Surrogate-model predictions

| crystal | method | work of separation [J/m²] |
|---|---|---|
| film of I4/mmm MoSi2 (110) on I4/m Ti4O5 (101) | estimated r2SCAN+rVV10 | 3.4 |